Calculated results with some random noise added

crystal & space group & case & theory & remark & result \\
\hline
alpha-quartz O$_{2}$Si & - & tin replacing silicon next to sulfur replacing oxygen & approximate HSE06 & - & binding energy (positive if they attract) (Fermi level at mid-gap) 0.97 eV \\
Si-I & - & oxygen in an interstitial position next to nitrogen in an interstitial position & approximate HSE06 & - & binding energy (positive if they attract) (between neutral defects) 2 eV \\
ordered Hf$_{0.5}$Zr$_{0.5}$O$_{2}$ & Pc, No. 7 & oxygen vacancy defect next to carbon replacing oxygen, ordered alloy & approximate HSE06 & - & transition level above valence band (0/-2) 4.69 eV \\
polar orthorhombic HfO$_{2}$ & Pca2$_{1}$, No. 29 & zirconium diffusing interstitially, charge state +2, unpaired electrons: 2 & approximate r2SCAN & The search reached its limit of time before it had tried every likely hop, so a lower path is likelier than usual; r2SCAN's barrier changed by +0.51 eV from the smaller supercell to the larger, so it may not be converged in the cell's size; If the spin changes on the way, to 0 unpaired electrons, the barrier in r2SCAN could be as low as 2.00 eV; If the spin changes on the way, to 0 unpaired electrons, the barrier in HSE06 could be as low as 2.05 eV & migration barrier (within the (0 1 0) plane) 3.01 eV \\
GaInO$_{4}$Zn & P2/m, No. 10 & zinc vacancy defect next to tin replacing indium, ordered alloy & approximate HSE06 & the host may rearrange around Sn_In–v_Zn(+1); Sn_In–v_Zn can rearrange into a lower defect & transition level below conduction band (+1/-1) 2.46 eV \\
BN & P63/mmc & Li migration by the interstitial mechanism, hexagonal, charge +1 & approximate r2SCAN & - & migration barrier (within the (0 0 1) plane) 0.55 eV \\
3C-CSi & F$\bar{4}$3m, No. 216 & manganese diffusing interstitially, charge state +1 & approximate r2SCAN & At the highest saddle the closed shell isn't the lowest electronic state; If the spin changes on the way, to 4 unpaired electrons, the barrier in r2SCAN could be as low as 2.45 eV; If the spin changes on the way, to 4 unpaired electrons, the barrier in HSE06 could be as low as 2.24 eV; If the spin changes on the way, to 2 unpaired electrons, the barrier in r2SCAN in the smaller cell could be as low as 3.25 eV & migration barrier (in all three dimensions) 3.93 eV \\
β-Ga$_{2}$O$_{3}$ & - & lithium replacing gallium next to fluorine replacing oxygen & approximate HSE06 & - & transition level above valence band (+2/+1) 0.02 eV \\
diamond-cubic Ge & Fd-3m & N on Ge's site next to interstitial H & approximate HSE06 & at or just beyond a band edge in HSE06 & transition level above valence band (+1/0) 0.49 eV \\
periclase (MgO) & - & magnesium divacancy & approximate HSE06 & v_Mg–v_Mg(-4) may not be converged & binding energy (positive if they attract) (Fermi level at mid-gap) -1.64 eV \\
rutile O$_{2}$Sn & P4$_{2}$/mnm, No. 136 & vacancy-assisted diffusion of substitutional zirconium on tin sites, charge state -4 & approximate r2SCAN & - & migration barrier (in all three dimensions) 3.15 eV \\
sinoite (N$_{2}$OSi$_{2}$) & - & nitrogen on the oxygen site next to fluorine replacing oxygen & approximate HSE06 & - & transition level above valence band (+1/0) 1.72 eV \\